Machine-learning estimates, not calculations

According to ML-estimated r²SCAN+rVV10, Ni(001) on RhSi(110) (FeSi structure) (remark: this method has passed no lab check, and failed one on pairs that react) has a work of separation of 3.97 J/m².